| Formula | Symmetry | Case | Theory | Remark | Result |
|---|---|---|---|---|---|
| O48PtSi22Sn | C2/m | - | ML-r²SCAN | - | mean linear thermal expansion at 300 K 3 ppm/K |
| AlAs (110) (F-43m) covered by ZnSe2 (100) (Pa-3) | - | - | ML-r2SCAN+rVV10 with HSE06 band edges | - | valence offset (film less substrate) 0.2 eV |
| BeMgS3Zn | P21/c | - | ML-r²SCAN | - | electronic permittivity by r2SCAN 4.6 |
| amorphous Sb77La11Al12 oxide | - | - | ML-HSE06 | a learned potential made the glass | predicted gap with tail states 3.7 eV |
| Li2HoSiSe6 | P-1 | - | ML-r²SCAN | - | mean electron mass 0.7 electron masses |
| (1 0 0) NiScSi surface | Pnma | - | ML-r²SCAN | - | surface energy 2.0 J/m² |
| CuAl (10-1) (C2/m)/Pr2O2S (01-11) (P-3m1), coincidence cell 2 | - | - | ML-r2SCAN+rVV10 with HSE06 band edges | this method failed a lab check; 4f levels left out | electron barrier 0.9 eV |
| KTa0.5Sb0.5O3/Ba0.5Pb0.5Zr0.5Sn0.5O3 interface on LaAl0.5Y0.5O3(001) | - | - | an ML model of a dielectric-dependent hybrid + SOC | this method failed a lab check | hole barrier from the first layer into the second -0.9 eV |
| FNZr | P4/mmm | - | ML-r2SCAN+rVV10 | - | predicted band gap 1.4 eV |
| (1 0 0) Cs2F2O8Sr2Ti2Zr surface | Fmm2 | - | ML-r2SCAN+rVV10 | - | surface energy 0.2 J/m² |
| (1 1 2) Al2Au2Y surface | P4/nmm | - | ML-BEEF-vdW, on RPBE's structures | - | adsorption energy of O by BEEF-vdW -2.1 eV |
| BaGa2Si2O8 | C2/c | - | ML-r²SCAN | - | electronic permittivity by r2SCAN 2.7 |
| InGaSb2 | P-4m2 | Sb vacancy | ML-HSE06 | further charges may be stable | transition level above valence band (+1/0) 0.4 eV |
| PdRh3Se8 | C2/m | (001) surface | ML-r2SCAN+rVV10 | - | surface energy 0.5 J/m² |
| (0 1 1) Ge3RuS8 surface | Immm | - | ML-r²SCAN | - | adsorption energy of H by r2SCAN -0.1 eV |
| AlGaN2 (100) (Pmc21) [wurtzite (11-20)] covered by 6H SiC (10-10) | - | - | ML-r2SCAN+rVV10 with HSE06 band edges | - | valence offset (film less substrate) 1.2 eV |
| Rb2CaSnI6 | P4 | - | ML-r2SCAN+rVV10 | - | bulk modulus 14 GPa |
| Cl2F4LiSb | P42/m | - | ML-r²SCAN | - | energy of formation -2.2 eV per atom |
| amorphous Co0.7Si0.21B0.09 alloy | - | - | ML-r²SCAN | a learned potential made the glass | formation energy -0.1 eV/atom |
| InSe (0001) (P63/mmc)/BaTe2 (112) (I4/mcm) | - | - | ML-r2SCAN+rVV10 | this method failed a lab check | work of separation 0.3 J/m² |
| Cs3Ba2TaNb4V4O26 | P21/c | Li on Nb's site | ML-HSE06 | further charges may be stable | transition level above valence band (0/-1) 1.7 eV |
| PdScCa | P4/nmm | - | ML-r²SCAN | - | predicted band gap 0.0 eV |
| MgPd2Si2 | P21/m | (10-1) surface | ML-r²SCAN | - | surface energy 1.0 J/m² |
| Re (0001)/Ta2O5 (111) | - | - | ML-r2SCAN+rVV10 with HSE06 band edges | - | electron barrier 1.1 eV |
| Na4Th3RuN7 | P321 | (30-32) surface | ML-r²SCAN | - | ionization potential 2.6 eV |
| TaS2 on AlP(001) | - | - | ML-r²SCAN | - | interface energy 0.5 J/m² |
| (1 0 -3) GaRb6Sb3 surface | P21/m | from the bulk band edges | ML-HSE06 | - | ionization potential 2.6 eV |
| P2Sn2Sr | P-3m1 | - | ML-HSE06 | - | predicted band gap 0.2 eV |
| Ba3SiO5 (112) (I4/mcm) covered by Ba2ZnN2 (001) (I4/mmm) | - | - | ML-r2SCAN+rVV10 with HSE06 band edges | - | valence offset (film less substrate) 1.9 eV |
| stack of two FeBr3 monolayers | - | - | ML-r2SCAN+rVV10 | this method failed a lab check | work of separation 0.20 J/m² |
| CuAsO4 | C2/m | Te on As's site | ML-r2SCAN+rVV10 with HSE06 band edges | further charges may be stable | transition level above valence band (+1/0) 1.5 eV |
| ClGd4Ge2O8P | P21/m | - | ML-r²SCAN | - | predicted band gap 2.1 eV |